ML-r2SCAN+rVV10 predicts that orthorhombic SrSnO3(101)/hexagonal WSe2(0001) has an interface dipole of 0.36 eV.
ML-r2SCAN+rVV10 gives trigonal SnS2(0001)/chalcopyrite CuBS2(110) an interface dipole of 0.13 eV.
ML-r2SCAN+rVV10 gives delafossite PtCoO2(0001)/cubic CeO2(110) an interface dipole of 1.96 eV.
ML-r2SCAN+rVV10 gives orthorhombic CaH2(001)/rhombohedral NaHF2(01-12) an interface dipole of 0.45 eV.
ML-r2SCAN+rVV10 gives P-6m2 WN(10-12) on P3221 SiO2(10-10) an interface dipole of -1.69 eV.
ML-r2SCAN+rVV10 predicts that R-3m CdCl2(0001) on P-4m2 Ga2AsP(100) [zincblende (110)] has an interface dipole of -0.19 eV.
ML-r2SCAN+rVV10 gives Fm-3m GeTe(100) on I-42d AgGaTe2(101) an interface dipole of -0.20 eV.
ML-r2SCAN+rVV10 gives cubic BaZrO3(100)/monoclinic Al2O3(100) an interface dipole of -1.40 eV.
ML-r2SCAN+rVV10 predicts that face-centered cubic Au(100)/tetragonal CuInS2(110) has an interface dipole of 0.18 eV.
ML-r2SCAN+rVV10 gives cubic CdS(110)/orthorhombic Rb2PtS2(001) an interface dipole of 2.35 eV.
ML-r2SCAN+rVV10 gives body-centered cubic Mo(100)/tetragonal CuInS2(101) an interface dipole of -1.07 eV.
ML-r2SCAN+rVV10 gives C2/c CaAl4O7(110) on Cmcm InVO4(001) an interface dipole of -0.13 eV.
ML-r2SCAN+rVV10 predicts that Fm-3m Cu(111) on Fm-3m Na2Se(110) has an interface dipole of 2.15 eV.
ML-r2SCAN+rVV10 predicts that trigonal MgCl2(0001)/orthorhombic MgTi2O5(110) has an interface dipole of -0.18 eV.
ML-r2SCAN+rVV10 gives tetragonal ZnCN2(110)/tetragonal WO3(001) an interface dipole of 0.05 eV.
ML-r2SCAN+rVV10 predicts that P42/mnm MgF2(110) on P212121 ZnO2H2(001), fit 2 has an interface dipole of 0.61 eV.
ML-r2SCAN+rVV10 predicts that cubic Li2Se(110)/monoclinic As2S3(010) has an interface dipole of -0.09 eV.
ML-r2SCAN+rVV10 gives hexagonal Zr(0001)/tetragonal BiOF(001) an interface dipole of 0.29 eV.
ML-r2SCAN+rVV10 gives TiAl3-type NbGa3(101)/cubic Gd3Ga5O12(110) an interface dipole of 1.19 eV.
ML-r2SCAN+rVV10 gives P21/m ZrS3(001) on R-3m NaErS2(0001) an interface dipole of 1.45 eV.
ML-r2SCAN+rVV10 gives orthorhombic LaScO3(001)/cubic GaAs(110) an interface dipole of -1.64 eV.
ML-r2SCAN+rVV10 gives face-centered cubic Pt(110)/pyroxene-type BiGaO3(001) an interface dipole of -0.03 eV.
ML-r2SCAN+rVV10 gives NaCl-type KI(100)/rhombohedral InF3(10-14), coincidence cell 2 an interface dipole of -2.06 eV.
ML-r2SCAN+rVV10 gives cubic FeS2(100)/polar orthorhombic ZrO2(100) an interface dipole of -0.19 eV.